Estimates, from a fitted model

For each compound: ML-estimated electrical resistivity [μΩ cm]; ML-estimated formation energy [eV/atom]
VSi 58 -0.52
YMgPd2 23.7 -0.79
Bi₂Pt₂.₉₁Ni₀.₀₉S₂ 108 -0.34
TlSb₂ (P6/mmm) 121 -0.03
Zr₅GaGe₃ 89 -0.90
Mo₁₇S₁₅ (Pm3̄m) 157 -0.63
Eu₂Ga₃Co 122 -0.54
YbPt3C 102 -0.61
FePtO₂ 9.4 -1.09
InW 50 0.19
Si2TeRh2 56 -0.60
Ta₃Si (Pm3̄n) 92 -0.33
Ga0.98Sb0.02 (I4/mmm) 18.9 -0.04
Ta₇Al₃O₈ (P6/mmm) 110 -2.13
NaO6Re2 38.2 -1.75
TeNdB4 52 -0.66
Sn₄Pt₂O 84 -0.70
Re₅SiB₂ 69 -0.29
Mn₉TbCd₄ 95 -0.04
MgPtIn 13.8 -0.63
TbGa₃Ir 66 -0.72
ScSiGa 30.8 -0.62
Pr₆MnTe₂ 226 -0.77